Al3VC4 (Pm-3m) / ML-r2SCAN / mean linear thermal expansion at 300 K 8.6 ppm/K
Sr3Ir electrode on HfSiO4 / ML-r2SCAN (remark: a learned potential made the glass) / unrelaxed work of separation 2.27 J/m²
Ba6CuAg2 (P21/c), (010) surface / ML-r2SCAN / work function 2.34 eV
Ba6Ca4Sn5 (P1, #1), tin vacancy / ML-r2SCAN with HSE06 band edges (remark: further charges may be stable) / transition level above valence band (+1/0) 0.51 eV
amorphous silicon potassium phosphorus germanium oxide (K/(Si+K+P+Ge) = 0.3, P/(Si+K+P+Ge) = 0.12, Ge/(Si+K+P+Ge) = 0.03) / ML-r2SCAN with HSE06's shift (remark: a learned potential made the glass; this method failed a lab check) / estimated Tauc gap 6.17 eV
K2Li2ZrS4 (C2/m, #12) / ML-HSEsol / electronic permittivity 4.62
PrMg2Ni9(0001) surface (R-3m, #166) / ML-r2SCAN+rVV10 / work function 3.50 eV
HgCd3Te4 (P3m1) / ML-HSE06 / estimated band gap 0.98 eV
Na2Cd3S6 (P-4m2), S vacancy / ML-HSE06 (remark: further charges may be stable) / transition level above valence band (0/-1) 1.82 eV
Zr20AlSn3Ru16 (C2/m) / ML-r2SCAN / shear modulus 79 GPa
Fm-3m Mg2Si(110)/I41/amd TiO2(101) interface, coincidence cell 2 / ML-r2SCAN+rVV10 with HSE06 band edges / valence offset (film less substrate) 3.36 eV
amorphous In0.9Ba0.1O1.24N0.14 on InGaAs2 / ML-r2SCAN with hybrid band edges (remark: a learned potential made the glass; this method failed a lab check) / electron barrier -0.33 eV